Estimates from a network trained on simulations for real and hypothetical materials:

[ML-DFT-r2SCAN] Pt₇TaCu₂ intermetallic (space group No. 139): predicted band gap = 0.00 eV
[an ML model of a learned potential] a-Ge₂₅Se₁₈S₅₇: density = 2.69 g/cm³
[ML-r2SCAN+rVV10] monolayer arsenene on Tl(10-10): unrelaxed work of separation = 0.42 J/m²
[ML-r2SCAN+rVV10] film of L12 VIr₃(100) on monoclinic HfS₃(001) (remark: this method failed a lab check): work of separation = 2.70 J/m²
[ML-r2SCAN+rVV10] hafnium cobalt arsenide HfCoAs (space group No. 62): mean linear thermal expansion at 300 K = 9.3 ppm/K
[ML-DFT-r2SCAN] Pr₄Zr₂Ti₄Sn₂Bi₃ (space group No. 38): plasma frequency = 1.59 eV
[ML-DFT-r2SCAN] sodium thorium molybdenum oxide Na₂ThMoO₆ (space group No. 36), (110) surface: surface energy = 0.46 J/m²
[ML-r2SCAN+D3] a-As₁₆Sb₆Se₇₈ (remark: a learned potential made the glass): formation energy = 0.02 eV/atom